Estimates for ideal, clean interfaces

ML-estimated r2SCAN+rVV10 run on tetragonal BaHI(001)/orthorhombic Rb2PtS2(011) finished: interfacial work of separation = 0.19 J/m^2